Output of a DFT surrogate for possibly hypothetical materials (not simulated directly).

## Ti$_{17}$S$_{18}$ (space group No. 5)
ML-DFT (r2SCAN) results
bulk modulus B$_{0}$: 131 GPa